Estimated by a model fitted to DFT

Compound  Space group  System  Method  Remark  Result
wurtzite ZnO  -  Ni interstitial directly beside substitutional Mg on the Zn site  ML-estimated HSE06  shallow levels aren't counted  transition level for +2/+1 relative to the VBM 0.91 eV
CuAu-type InGaAs2  -  Ge_Ga substitution paired with an O atom occupying an As site, an ordered alloy  ML-predicted HSE06  -  binding energy evaluated at mid-gap -0.33 eV
β-Si3N4  -  K occupying one Si site as a nearest neighbour of an extra O atom between lattice sites  ML-HSE06  -  binding energy of the complex formed via K_Si(-2) + O_i(-1) → K_Si–O_i(-3) 1.23 eV
α-quartz SiO2  P3221  P on the O site next to a Cu atom at an interstitial site  ML-estimated HSE06  shallow levels aren't counted  ε(+4/+3) above the valence band maximum 0 eV
zinc-blende GaAs  F-43m  N interstitial and the Al-on-Ga substitution on neighbouring sites  surrogate HSE06  -  energy released by the reaction Al_Ga(0) + N_i(-1) → Al_Ga–N_i(-1) 0.39 eV
TaC  -  Pt_C bound to a nearest-neighbour C vacancy, rock-salt  estimated r2SCAN  -  hopping barrier for long-range diffusion 5.66 eV
wurtzite AlN  P63mc  nearest-neighbour pair of B substituting for Al and La occupying one Al site  ML-predicted HSE06  -  binding energy (positive if they attract) (Fermi level at the valence band's top) 0.42 eV
zinc-blende CdTe  F-43m  nearest-neighbour pair of a single N interstitial and substitutional Mg on the Cd site  estimated HSE06  shallow levels aren't counted  thermodynamic charge transition level (+1/0) from the valence band 0.44 eV
β-Ga2O3  -  Sn_Ga substitutional defect immediately neighbouring a single Ta atom replacing Ga  ML-predicted HSE06  -  complex binding energy with E_F at the conduction band's bottom 0.04 eV
TiO2  -  diffusing Ta interstitials [+5], anatase  ML-HSE06  -  long-range migration barrier 2.44 eV
fluorite CaF2  -  complex of Ag replacing a Ca atom and a F_i interstitial  estimated HSE06  -  binding energy of the pair in charge state 0 0.75 eV
molybdenite (MoS2)  P63/mmc  Mg substituting for Mo paired with Te at a S site  surrogate HSE06  -  binding energy (positive if they attract) (Mg_Mo(-1) + Te_S(0) → Mg_Mo–Te_S(-1)) 0.59 eV
zinc-blende SiGe  F-43m  1NN complex of one Lu atom in place of a host Ge atom with the Sn_Ge substitutional defect, an ordered alloy  ML-HSE06  -  binding energy of the complex formed via Lu_Ge(0) + Sn_Ge(0) → Lu_Ge–Sn_Ge(0) 0.12 eV
c-Si  -  complex of Se occupying one Si site and one Fe atom in an interstitial position at nearest-neighbour separation  surrogate HSE06  -  complex binding energy for total charge +2 0.16 eV
bulk hexagonal BN  -  nearest-neighbour pair of Be at a site normally held by B and a single Ni interstitial  ML-HSE06  -  binding energy (positive if they attract) (between neutral defects) 3.64 eV
monoclinic HfO2  P21/c  Na_Hf substitutional defect as a nearest neighbour of F at an interstitial site  surrogate HSE06  -  binding energy (positive if they attract) (Na_Hf(-3) + F_i(-1) → Na_Hf–F_i(-4)) 0.03 eV
zinc-blende InP  -  interstitial He atom in charge state 0  surrogate HSE06  -  migration barrier 0.77 eV
hexagonal La2O3  -  C on La's site next to interstitial C  ML-HSE06  shallow levels aren't counted  +3/+1 thermodynamic level (from VBM) 2.96 eV
wurtzite GaN  -  complex of iron at a gallium site and a copper interstitial  ML-estimated HSE06  -  energy gain upon Fe_Ga(0) + Cu_i(+1) → Fe_Ga–Cu_i(+1) 0.33 eV
4H-SiC  -  complex of interstitial Na and substitutional F on the C site at nearest-neighbour separation  estimated HSE06  shallow levels aren't counted  transition level above valence band (+1/0) 2.32 eV
diamond-cubic Ge  Fd-3m  single Sb atom replacing Ge next to a single Cl interstitial  surrogate HSE06  -  binding energy at E_F = the valence band's top -0.3 eV
bixbyite In2O3  -  As-on-In substitution next to a single N atom replacing O  surrogate HSE06  shallow levels aren't counted  location of ε(+4/+3) above the valence band edge 0.87 eV
wurtzite BeO  -  one Re atom in place of a host Be atom next to the V_Be defect  estimated HSE06  shallow levels aren't counted  +2/+1 ionization level above the VBM 1.1 eV
diamond (C)  -  first-neighbour pair formed by the Ti_C substitutional defect and Sc substituting for C  ML-estimated HSE06  shallow levels aren't counted  CBM-referenced depth of ε(+1/0) 3.27 eV
HfZrO4  Pc  lithium substituting for hafnium paired with zinc substituting for hafnium, an ordered alloy  ML-estimated HSE06  -  pair binding energy at total charge -3 0.51 eV
alpha-SnO  P4/nmm  Hf_Sn-Cu_i complex  estimated HSE06  -  binding energy (Fermi level at the valence band's top) 0.15 eV
sinoite (Si2N2O)  -  O on N's site next to interstitial Fe  ML-predicted HSE06  -  fixed-charge binding energy for O_N(-2) + Fe_i(0) → O_N–Fe_i(-2) 2.02 eV
bulk 2H-WS2  -  substitutional niobium on the tungsten sublattice beside substitutional lanthanum on the tungsten sublattice  ML-estimated HSE06  -  defect-pair binding energy for La_W(+1) + Nb_W(-1) → La_W–Nb_W(0) 0.67 eV
ZnSe  F-43m  Bi on interstitial sites carrying total charge +1, zinc-blende  surrogate r2SCAN  -  energy barrier for diffusion (excluding formation) 0.91 eV
cubic Sc2O3  -  1NN complex of substitutional Ti on the Sc site with the Sb_Sc substitutional defect  ML-predicted HSE06  shallow levels aren't counted  +1/0 ionization level above the VBM 3.99 eV
zinc-blende GaP  F-43m  C atom occupying a P site paired with an extra, interstitial H atom  ML-HSE06  -  stabilization energy of the pair in C_P(-1) + H_i(+1) → C_P–H_i(0) 1.5 eV
Al2O3  R-3c  As on O moving with a neighbouring V_O carrying total charge -1, corundum  ML-predicted r2SCAN  -  migration barrier 4.8 eV